# A fitted model's guesses

Within ML-r²SCAN, the (10-11) surface plane of KGaO2 (potassium metagallate) (R-3m) (from the bulk band edges) is found to have an ionization energy of 3.9 eV. stannite copper iron tin sulphide (001) (from the bulk band edges) was studied in ML-r²SCAN, where its ionization energy equals 5.0 eV. Ga(SO4)Cl (021) (C2/c) (from the bulk band edges) was studied in ML-r²SCAN, where its ionization energy equals 9.3 eV. Within ML-HSE06, SrRu2P2 (0001) (P3221) (from the bulk band edges) is found to have an ionization energy of 3.7 eV. Within ML-r²SCAN+rVV10, La2AgInSe5 (010) (Pnma) (from the bulk band edges) is found to have an ionization energy of 5.5 eV. The (101) surface of Cu2RuO5 (I4mm) (from the bulk band edges) was studied in ML-HSE06, where its ionization energy equals 7.3 eV. Ba3SrNb2O9 (12-32) (P-3m1) (from the bulk band edges) was studied in ML-r²SCAN, where its ionization energy equals 4.9 eV. Within ML-HSE06, the (110) surface of Cs3SnTe3 (C2/c) (from the bulk band edges) is found to have an ionization energy of 3.8 eV.